Estimates, from a fitted model

compound | ML-estimated volume per atom [Å³]
RbNaCo2Si4O10F2 = 12.91
BaCe2NiS5 = 23.1
BrCdDyO10Sb4 = 15.80
YbCu3 intermetallic = 16.11
BrH9N3OPdS = 10.98
Er6Fe0.75Ir0.25Bi2 intermetallic [No. 189] = 26.6
BClF5.88H0.12 = 13.89
GaHLiO5P = 9.46